Estimated by a model fitted to DFT

ML-HSE06 gives Ti at a site normally held by Hf paired with the Ta_Hf substitutional defect at nearest-neighbour distance in monoclinic HfO2 in P21/c a binding energy (positive if they attract) (Ta_Hf(+1) + Ti_Hf(-1) → Ta_Hf–Ti_Hf(0)) of 0.34 eV.